Estimated by a model fitted to DFT

With ML-estimated HSE, we obtain for lithium at an interstitial site paired with a tellurium atom occupying an oxygen lattice site in alpha-quartz SiO₂ a binding energy (positive if they attract) (Fermi level at the conduction band's bottom) of 1.42 eV.
Calculations on a titanium atom occupying a lanthanum lattice site paired with an antimony atom occupying a lanthanum lattice site in hexagonal La₂O₃ [P-3m1, #164] with ML-estimated HSE yield a binding energy (positive if they attract) (Sb_La(+2) + Ti_La(+1) → Sb_La–Ti_La(+3)) of 0.29 eV.
With ML-HSE, we obtain for interstitial F next to interstitial Mn in β-Ga2O3 [C2/m] a binding energy (positive if they attract) (F_i(-1) + Mn_i(+1) → F_i–Mn_i(0)) of 0.79 eV.
With surrogate HSE, we obtain for Sr on Zr's site next to a vacancy of Zr in HfZrO4 [Pc] (an ordered alloy) a binding energy (positive if they attract) (Fermi level at mid-gap) of -0.68 eV.
With surrogate HSE, we obtain for a niobium atom occupying an aluminum lattice site paired with a nitrogen atom occupying an oxygen lattice site in theta-Al₂O₃ [C2/m, #12] (remark: shallow levels aren't counted) a transition level above valence band (+2/+1) of 0.51 eV.
With estimated HSE, we obtain for a nitrogen atom occupying an oxygen lattice site paired with a lanthanum atom occupying a germanium lattice site in quartz-type GeO₂ (remark: shallow levels aren't counted) a transition level above valence band (+3/+2) of 1.02 eV.
Calculations on carbon-vacancy-assisted migration of carbon-site arsenic in 4H-SiC (charge state +3) with ML-r²SCAN yield a migration barrier of 5.99 eV.
Calculations on chlorine at an interstitial site paired with substitutional silicon in Ge with ML-estimated HSE (remark: shallow levels aren't counted) yield a transition level above valence band (+1/0) of 0.7 eV.
With ML-predicted HSE, we obtain for Ru migration by the interstitial mechanism in CdTe [F-43m] (zinc-blende, charge 0) a migration barrier of 0.81 eV.
Calculations on a lanthanum atom occupying a silicon lattice site paired with a gallium atom occupying a silicon lattice site in zincblende SiGe (modeled as an ordered alloy) with surrogate HSE yield a binding energy (positive if they attract) (Ga_Si(-1) + La_Si(+1) → Ga_Si–La_Si(0)) of 0.35 eV.
Calculations on Fe on Ga's site next to interstitial C in wurtzite GaN [P63mc] with surrogate HSE yield a binding energy (positive if they attract) (Fe_Ga(0) + C_i(0) → Fe_Ga–C_i(0)) of 0.96 eV.
Calculations on an yttrium atom occupying a zinc lattice site paired with an aluminum atom occupying an indium lattice site in InGaZnO₄ [P2/m, #10] (modeled as an ordered alloy) with ML-predicted HSE yield a binding energy (positive if they attract) (between neutral defects) of 0.16 eV.
Calculations on La on Zr's site next to a vacancy of Zr in monoclinic ZrO2 [P21/c] with ML-HSE yield a binding energy (positive if they attract) (La_Zr(-1) + v_Zr(-4) → La_Zr–v_Zr(-5)) of -0.16 eV.
Calculations on a lanthanum atom occupying a boron lattice site paired with a gallium atom occupying a boron lattice site in BN [F-43m, #216] with ML-estimated HSE (remark: shallow levels aren't counted) yield a transition level above valence band (0/-1) of 5.47 eV.
Calculations on interstitial scandium diffusion in ZnTe (charge state +3) with ML-r²SCAN yield a migration barrier of 1.28 eV.
With estimated HSE, we obtain for a zinc atom occupying an indium lattice site paired with a tellurium atom occupying a phosphorus lattice site in InP a binding energy (positive if they attract) (Te_P(+1) + Zn_In(-1) → Te_P–Zn_In(0)) of 0.56 eV.
Calculations on fluorine at an interstitial site paired with a boron atom occupying a gallium lattice site in GaAs with estimated HSE yield a binding energy (positive if they attract) (B_Ga(0) + F_i(-1) → B_Ga–F_i(-1)) of 0.08 eV.
Calculations on a niobium atom occupying a titanium lattice site paired with an indium atom occupying a titanium lattice site in anatase TiO₂ [I4₁/amd, #141] with ML-HSE yield a binding energy (positive if they attract) (between neutral defects) of 2.95 eV.
With surrogate HSE, we obtain for a vacant oxygen site paired with a lanthanum atom occupying a tin lattice site in alpha-SnO [P4/nmm, #129] a binding energy (positive if they attract) (La_Sn(+1) + v_O(0) → La_Sn–v_O(+1)) of 0.48 eV.
Calculations on nitrogen-vacancy-assisted migration of nitrogen-site gold in TiN with ML-estimated r²SCAN yield a migration barrier of 3.42 eV.
With ML-estimated HSE, we obtain for In on Al's site next to Zr on Al's site in wurtzite AlN [P63mc] (remark: shallow levels aren't counted) a transition level above valence band (0/-1) of 5.05 eV.
With surrogate HSE, we obtain for a hafnium-on-silicon antisite paired with an arsenic atom occupying an oxygen lattice site in HfSiO₄ [I4₁/amd, #141] (remark: shallow levels aren't counted) a transition level above valence band (-1/-2) of 6.75 eV.
Calculations on interstitial silver diffusion in zincblende ZnS (charge state +2) with surrogate r²SCAN yield a migration barrier of 0.43 eV.
Calculations on S migration by the interstitial mechanism in BeO [P63mc] (wurtzite, charge -2) with ML-predicted r²SCAN yield a migration barrier of 2.42 eV.